Estimates, from a fitted model

Columns: ML-estimated θ_D [K]; ML-estimated indentation hardness [gigapascals]
LaRh$_{4}$Sb$_{12}$: 263, 5.4
ErSiRh$_{2}$: 340, 9
triclinic Cs$_{3}$P$_{4}$Au$_{3}$S$_{16}$ (P$\bar{1}$): 151, 1.1
Hf2.47Ni2Sn0.53: 283, 9
ScFe$_{2}$Ga: 404, 6.9
hexagonal Cu$_{0.003}$Li$_{0.297}$TaSe$_{2}$ (P6$_{3}$/mmc): 197, 3.2
Mn$_{2.62}$Fe$_{0.04}$Rh$_{5}$B$_{2}$: 357, 6.1
Ni2Pd: 372, 1.4
LuSi2Al: 367, 4.5
Mg$_{13}$Ga$_{21}$Cu$_{6}$: 332, 4.6
BiCoAsO: 222, 4.1
K0.2Rb0.8I: 111, 0.11
As17Co6Sm6: 324, 5.6
K$_{3}$Cr$_{2}$Cl$_{9}$: 221, 1.2
Ho2Al4Si2Ni: 379, 4.5
NbOsAs: 318, 7.9
Cu(PdSe)$_{2}$: 216, 2.1
Fe2S3: 376, 3.0
Zr$_{4}$Al$_{2}$O: 374, 9
DyPdSe: 218, 3.3
BaGdTlTe$_{3}$: 148, 1.3
MnNi$_{2}$Sn$_{2}$: 293, 4.3
CaB$_{12}$Co$_{4}$: 837, 24
cubic Au$_{0.4}$Ir$_{0.6}$ (Fm$\bar{3}$m): 262, 2.6